# Neural-network predictions for materials that may not exist

We ran ML-r²SCAN+rVV10 on PrSr₃P₃ in Pnma (for T = 300 K) and found that its phonon frequency at which cumulative κ_lat reaches 90% of the total is 119 cm^-1. When HfPr₂S₅ in Pbam (for T = 300 K) is calculated with ML-DFT (r2SCAN), the phonon frequency at which cumulative κ_lat reaches 90% of the total is 131 cm^-1. When Cd₂CaSr₃P₄ in P2₁ (for T = 300 K) is calculated with ML-r²SCAN+rVV10, the phonon frequency at which cumulative κ_lat reaches 90% of the total is 108 cm^-1. When CoCa₂H₅ in P4/nmm (for T = 300 K) is calculated with ML-DFT (r2SCAN), the phonon frequency at which cumulative κ_lat reaches 90% of the total is 189 cm^-1. We ran ML-DFT (r2SCAN) on C₄H₅NO₂S₂ in P2₁2₁2₁ (for T = 300 K) and found that its phonon frequency at which cumulative κ_lat reaches 90% of the total is 129 cm^-1. When La6Cu2Sb2Te2S17 in P63 (at 300 K) is calculated with ML-DFT (r2SCAN), the phonon frequency at which cumulative κ_lat reaches 90% of the total is 69 cm^-1. We ran ML-DFT (r2SCAN) on WV₂Mg₄O₁₂ in R3m (for T = 300 K) and found that its phonon frequency at which cumulative κ_lat reaches 90% of the total is 202 cm^-1. We ran ML-DFT (r2SCAN) on Cd₂PaGe₄BO₁₄ in P1̄ (for T = 300 K) and found that its phonon frequency at which cumulative κ_lat reaches 90% of the total is 214 cm^-1. We ran ML-DFT (r2SCAN) on VBa₂Se₄ in Pnma (for T = 300 K) and found that its phonon frequency at which cumulative κ_lat reaches 90% of the total is 106 cm^-1. We ran ML-DFT (r2SCAN) on Cs₆P₂H₁₈Ir₅ in P2₁/c (for T = 300 K) and found that its phonon frequency at which cumulative κ_lat reaches 90% of the total is 67 cm^-1. We ran ML-DFT (r2SCAN) on C₆H₂₀N₃O₈P in P2₁ (for T = 300 K) and found that its phonon frequency at which cumulative κ_lat reaches 90% of the total is 145 cm^-1. We ran ML-DFT (r2SCAN) on Y₂MgO₄ in P6₂ (for T = 300 K) and found that its phonon frequency at which cumulative κ_lat reaches 90% of the total is 156 cm^-1. We ran ML-r²SCAN+rVV10 on Na₂Te₃ in Pnma (for T = 300 K) and found that its phonon frequency at which cumulative κ_lat reaches 90% of the total is 71 cm^-1. We ran ML-r²SCAN+U on CdNiPt2O6 in Cmmm (at 300 K) and found that its phonon frequency at which cumulative κ_lat reaches 90% of the total is 179 cm^-1. We ran ML-DFT (r2SCAN) on YbSr₂SbO₆ in P2₁/c (for T = 300 K) and found that its phonon frequency at which cumulative κ_lat reaches 90% of the total is 161 cm^-1. We ran ML-r²SCAN+rVV10 on PdTi2S6 in P-1 (at 300 K) and found that its phonon frequency at which cumulative κ_lat reaches 90% of the total is 177 cm^-1.